Calculated results with some random noise added

HfO2 in Pca21, Y in place of one Hf atom beside substitutional Al on the Hf sublattice by approximate HSE06 => charge-neutral pair binding energy 1.24 eV